Calculated results with some random noise added

formula & symmetry & system & theory & remark & result \\
\hline
monoclinic HfO2 & P21/c & Mg on Hf's site next to Y on Hf's site & approximate HSE06 hybrid DFT & - & (1−/3−) defect level above the top of the valence band 1.14 eV \\
α-aluminium oxide & R-3c & nearest-neighbor Mg_Al–C_Al pair & approximate HSE06 hybrid DFT & C_Al–Mg_Al(-5) has rearranged away from the named sites; the host may rearrange around C_Al–Mg_Al(-5); some electrons of C_Al–Mg_Al(-5) may be the host's own; C_Al–Mg_Al(-5) may not be converged; C_Al–Mg_Al(-6) can rearrange into a lower defect; C_Al–Mg_Al(-6) has rearranged away from the named sites; the host may rearrange around C_Al–Mg_Al(-6); some electrons of C_Al–Mg_Al(-6) may be the host's own; C_Al–Mg_Al(-6) may not be converged & (5−/6−) defect level above the top of the valence band 7.73 eV \\
3C-silicon carbide & F-43m & H_i & approximate HSE06 hybrid DFT & - & (1+/1−) defect level above the top of the valence band 1.18 eV \\